Estimated by a model fitted to DFT

- Fm-3m Cu(100) on Pm-3m TmAu(100): ML-estimated r²SCAN+rVV10 interface separation energy 3.07 J m-2
- I-42d CuAlS$_{2}$(110)/P4$_{2}$/nmc ZrO$_{2}$(100) stack: ML-estimated r²SCAN+rVV10 interface separation energy 1.74 J m-2